| crystal | symmetry | case | method | result |
|---|---|---|---|---|
| Ca2GaTaO6 | P21/c | - | ML-r2SCAN+U | elastic modulus c44 107.8 GPa |
| Zn15Mg2Si7Se34 | No. 59 | - | ML-r2SCAN shifted to the HSE06 gap | refractive index nc at 589 nm 2.64 |
| Mn12Th2As7 | No. 147 | - | ML-r2SCAN meta-GGA | Young's modulus (Y) 118 GPa |
| CoSiTeO6 | P-31c | - | ML-r2SCAN+U | me* (DOS) 0.46 m_e |
| Zn16CoY2 | No. 160 | - | ML-r2SCAN meta-GGA | reflectivity at 633 nm 58.5 % |
| PuTi2CuO8 | P43212 | - | ML-r2SCAN shifted to the HSE06 gap | direct absorption edge (α = 10 μm⁻¹) 2.34 eV |
| ZnSc2Rb2S5 | No. 62 | - | ML-r2SCAN+rVV10 shifted to the HSE06 gap | ideal solar cell efficiency η (thickness L = 0.5 μm, direct absorption) 2.3 % |
| Ca4La2In15Ag36 | R3m | - | ML-r2SCAN meta-GGA | product of resistivity and electron mean free path along the most favourable axis 20.5 ×10⁻¹⁶ Ω m² |
| Li8GeO3N2 | No. 119 | neutral nitrogen-site vacancy, N-rich limit | ML-r2SCAN meta-GGA | unrelaxed formation energy E_f 3.81 eV |
| monazite-type CrSrO4 | - | - | ML-r2SCAN shifted to the HSE06 gap | refractive index extrapolated to infinite wavelength 2.03 |
| Al2Fe3Sr | No. 191 | - | ML-r2SCAN meta-GGA | interband contribution to ε2 at 1.5 eV 20.9 |
| Rb2Tl4Cr6O21 | Cc | - | ML-r2SCAN meta-GGA | energy separation between the two highest valence bands 0.006 eV |